Estimated by a model fitted to DFT

{"compound": "cubic TiIr3(110)/cubic LiBr(110)", "method": "surrogate r2SCAN+rVV10", "remark": "this method failed a lab check: work of separation", "work per unit area to separate the interface into two free surfaces [J/m2]": 1.09}
{"compound": "Pm-3m PdCu3(111) on F-43m BP(110)", "method": "surrogate r2SCAN+rVV10", "remark": "this method failed a lab check: work of separation", "work per unit area to separate the interface into two free surfaces [J/m2]": 2.55}
{"compound": "hexagonal Ti2AlC(0001)/orthorhombic Ir2Si(100)", "method": "surrogate r2SCAN+rVV10", "work per unit area to separate the interface into two free surfaces [J/m2]": 5.47}
{"compound": "cubic YbHg(110)/tetragonal Co2B(211)", "method": "surrogate r2SCAN+rVV10", "work per unit area to separate the interface into two free surfaces [J/m2]": 2.75}
{"compound": "Zn(0001) coating on α-MoB-structured WB(112)", "method": "surrogate r2SCAN+rVV10", "remark": "this method has passed no lab check, and failed one on pairs that react", "reversible work per unit area to separate the interface into two free surfaces [J/m2]": 2.19}
{"compound": "Pm-3m MgPd(100) on Pn-3m Ag2O(110)", "method": "surrogate r2SCAN+rVV10", "remark": "this method failed a lab check: work of separation", "work per unit area to separate the interface into two free surfaces [J/m2]": 3.91}
{"compound": "cubic YbHg(111)/face-centered cubic Au(111)", "method": "surrogate r2SCAN+rVV10", "work per unit area to separate the interface into two free surfaces [J/m2]": 2.27}
{"compound": "Pm-3m Ti3AlN(111) on R-3m CuInO2(01-12)", "method": "surrogate r2SCAN+rVV10", "remark": "this method failed a lab check: work of separation", "work per unit area to separate the interface into two free surfaces [J/m2]": 3.24}
{"compound": "Fm-3m Pt(100) on Cmmm Ta5B6(111)", "method": "surrogate r2SCAN+rVV10", "work per unit area to separate the interface into two free surfaces [J/m2]": 5.08}
{"compound": "tetragonal TiH2(101)/B2 HoHg(100)", "method": "surrogate r2SCAN+rVV10", "work per unit area to separate the interface into two free surfaces [J/m2]": 2.3}
{"compound": "orthorhombic ZrSi(001)/monoclinic Pd5B2(100)", "method": "surrogate r2SCAN+rVV10", "work per unit area to separate the interface into two free surfaces [J/m2]": 3.5}
{"compound": "Re(0001) coating on β-YF3-structured YF3(001)", "method": "surrogate r2SCAN+rVV10", "remark": "this method failed a lab check: a work of adhesion's change between two substrates", "reversible work per unit area to separate the interface into two free surfaces [J/m2]": 0.67}
{"compound": "P63/mmc Sm(0001) on P212121 BaSiO3(001)", "method": "surrogate r2SCAN+rVV10", "remark": "this method failed a lab check: work of separation", "work per unit area to separate the interface into two free surfaces [J/m2]": 0.94}
{"compound": "hexagonal NbN(10-11)/rhombohedral SrCN2(01-12)", "method": "surrogate r2SCAN+rVV10", "remark": "this method failed a lab check: work of separation", "work per unit area to separate the interface into two free surfaces [J/m2]": 1.6}
{"compound": "P42/mnm RuO2(110) on P4/mmm TaRu(101)", "method": "surrogate r2SCAN+rVV10", "work per unit area to separate the interface into two free surfaces [J/m2]": 4.32}
{"compound": "tetragonal Nb5Ge3(110)/rhombohedral InSe(0001)", "method": "surrogate r2SCAN+rVV10", "remark": "this method failed a lab check: work of separation", "work per unit area to separate the interface into two free surfaces [J/m2]": 1.78}
{"compound": "hexagonal MgTe(11-20)/cubic FeS2(100)", "method": "surrogate r2SCAN+rVV10", "work per unit area to separate the interface into two free surfaces [J/m2]": 0.61}
{"compound": "cubic LaMg2(111)/orthorhombic LaGaO3(110)", "method": "surrogate r2SCAN+rVV10", "remark": "this method failed a lab check: work of separation", "work per unit area to separate the interface into two free surfaces [J/m2]": 2.03}
{"compound": "hexagonal Zr3Al3C5(0001)/cubic Laves phase YNi2(111)", "method": "surrogate r2SCAN+rVV10", "work per unit area to separate the interface into two free surfaces [J/m2]": 2.6}
{"compound": "orthorhombic TiGe2(111)/tetragonal Mo2N(100)", "method": "surrogate r2SCAN+rVV10", "work per unit area to separate the interface into two free surfaces [J/m2]": 2.7}
{"compound": "tetragonal MoO2(100)/C49 HfGe2(021)", "method": "surrogate r2SCAN+rVV10", "work per unit area to separate the interface into two free surfaces [J/m2]": 1.17}
{"compound": "K(110) coating on molybdenum disilicide-structured WSi2(101)", "method": "surrogate r2SCAN+rVV10", "remark": "this method has passed no lab check, and failed one on pairs that react", "reversible work per unit area to separate the interface into two free surfaces [J/m2]": 1.29}
{"compound": "Pm-3m LaPd3(100) on I4/mcm CuAl2(211)", "method": "surrogate r2SCAN+rVV10", "work per unit area to separate the interface into two free surfaces [J/m2]": 3.75}
{"compound": "orthorhombic PtGe(011)/rhombohedral SbI3(10-11)", "method": "surrogate r2SCAN+rVV10", "remark": "this method failed a lab check: work of separation", "work per unit area to separate the interface into two free surfaces [J/m2]": 0.51}
{"compound": "rhombohedral Bi2Te2S(0001)/rhombohedral RbTmO2(0001)", "method": "surrogate r2SCAN+rVV10", "work per unit area to separate the interface into two free surfaces [J/m2]": 0.33}
{"compound": "orthorhombic Zr3AlN(001)/cubic CeO2(111)", "method": "surrogate r2SCAN+rVV10", "remark": "this method failed a lab check: work of separation", "work per unit area to separate the interface into two free surfaces [J/m2]": 2.82}
{"compound": "I4/mmm WSi2(101) on Fm-3m Cu(110)", "method": "surrogate r2SCAN+rVV10", "work per unit area to separate the interface into two free surfaces [J/m2]": 3.22}
{"compound": "Pt(001) coating on orthorhombic perovskite-structured CaSnO3(001)", "method": "surrogate r2SCAN+rVV10", "remark": "this method failed a lab check: a work of adhesion's change between two substrates", "reversible work per unit area to separate the interface into two free surfaces [J/m2]": 2.01}
{"compound": "TaN(10-10) [P-62m]/mullite-type Bi2Al4O9(010)", "method": "surrogate r2SCAN+rVV10", "remark": "this method failed a lab check: work of separation", "work per unit area to separate the interface into two free surfaces [J/m2]": 2.11}
{"compound": "tetragonal TaMoN(001)/L12 NbRh3(100)", "method": "surrogate r2SCAN+rVV10", "work per unit area to separate the interface into two free surfaces [J/m2]": 2.81}
{"compound": "trigonal Pd3P2S8(0001)/hexagonal BN(0001)", "method": "surrogate r2SCAN+rVV10", "work per unit area to separate the interface into two free surfaces [J/m2]": 0.15}
{"compound": "trigonal Li2CeP2(0001)/rhombohedral Ca2PI(0001)", "method": "surrogate r2SCAN+rVV10", "work per unit area to separate the interface into two free surfaces [J/m2]": 0.2}